Calculated results with some random noise added

* monoclinic HfO2 in P21/c, Sr on Hf's site next to Ti on Hf's site: approximate HSE06 binding energy Eb (positive = bound) for Sr_Hf[-2] + Ti_Hf[-1] ⇌ (Sr_Hf-Ti_Hf)[-3] -0.36 eV